| Formula | Space group | Theory | Result |
|---|---|---|---|
| Tl2BaO4 | P21/m | ML-r2SCAN meta-GGA | electronic permittivity 5.13 |
| Ca₂TiO₄ | Pnma, No. 62 | ML-r2SCAN meta-GGA | electronic permittivity by r2SCAN 3.24 |
| RbLa(SO₄)₂ | P-1, No. 2 | ML-HSE06 hybrid DFT | electronic permittivity 2.61 |
| Ba₃PbF₈ | I4/mmm, No. 139 | ML-r2SCAN meta-GGA | electronic permittivity by r2SCAN 2.49 |